formula; space group; case; method; remark; result
C6H12CuSr2O4; P21/c, monoclinic; -; ML-r2SCAN+rVV10; -; hole effective mass 14.3 m0
Rb3ScAs2; Ibam; at 300 K; ML-r2SCAN+rVV10; -; isotopically pure lattice thermal conductivity 0.80 W/(m K)
amorphous Pb–Ge–Se (52 at.% Pb, 20 at.% Ge and 28 at.% Se); -; -; ML-r2SCAN+rVV10; a learned potential made the glass; elastic modulus 28.2 GPa
Ca3AlP3 (calcium aluminum phosphide); Pnma, orthorhombic; La_{Ca}; ML-r2SCAN with HSE06 band edges; further charges may be stable; (0/+) level relative to the valence band maximum 1.52 eV
cubic LaPb3(111) covered by hexagonal Ru(0001); -; -; ML-r2SCAN+rVV10; this method failed a lab check; ideal work of separation 2.75 J m-2
NbO(AsO4); P312; -; ML-r2SCAN meta-GGA; -; formation energy -2.07 eV atom⁻¹
largely disordered Zr3Cr on amorphous HfSiO4 with 7 O/nm² between them; -; -; ML-r2SCAN meta-GGA; "a learned potential made the glass; this method failed a lab check"; effective workfunction Φ_eff 3.86 eV
InxAl1−xSb (x = 0.75)/Al0.5625Ga0.4375As0.0625Sb0.9375 grown on InAs0.8125Sb0.1875(110); -; -; ML-HSE06 + spin-orbit coupling; this method failed a lab check; conduction-band offset (second layer minus the first layer) 0.22 eV